{"compound": "FePd", "space_group": "Pm-3m", "system": "(110) surface", "method": "ML-r2SCAN meta-GGA", "r²SCAN adsorption energy of CO [eV]": -1.43}
{"compound": "YIn2Pb", "space_group": "P4/mmm", "system": "(0 0 1) facet", "method": "an ML model of the study of adsorption in HSE06+D4 (starting from r2SCAN's structures)", "energy change on hydrogen adsorption using the HSE06 hybrid functional with Grimme's D4 dispersion [eV]": 0.09}
{"compound": "IrPd5P", "space_group": "P4/mmm", "system": "(1 1 2) facet", "method": "ML-r2SCAN meta-GGA", "r²SCAN adsorption energy of CO [eV]": -2.44}
{"compound": "Ca2Co2I", "space_group": "P63/mmc", "system": "(0001) facet", "method": "ML-RPBE", "DFT (RPBE) adsorption energy for H* [eV]": -0.30}
{"compound": "Ni2Ga3", "space_group": "Cm", "system": "(001) surface", "method": "an ML model of the study of adsorption in HSE06 (starting from r2SCAN's structures)", "S adsorption energy (HSE06) [eV]": -1.10}
{"compound": "NbAs2", "space_group": "C2/m", "system": "(30-1) surface", "method": "ML-RPBE", "DFT (RPBE) adsorption energy for N* [eV]": 0.71}
{"compound": "YNi5Si3", "space_group": "Pnma", "system": "(001) surface", "method": "ML-r2SCAN meta-GGA", "nitrogen adsorption energy calculated with the r²SCAN functional [eV]": -0.98}
{"compound": "Y2GaGe2", "space_group": "Immm", "system": "(0 1 0) facet", "method": "ML-RPBE", "DFT (RPBE) adsorption energy for H* [eV]": -0.21}